Estimated by a model fitted to DFT

4H-SiC in P63mc, Ti on Si's site next to interstitial Cl
functional: ML-predicted HSE06 hybrid DFT
remark: shallow levels aren't counted
(+1/0) donor level above the valence band: 2.35 eV

m-HfO$_2$, oxygen vacancy defect paired with a beryllium interstitial
functional: surrogate HSE06 hybrid DFT
E$_{bind}$ (Fermi level at the host's own trapped hole's level, positive if bound): -0.74 eV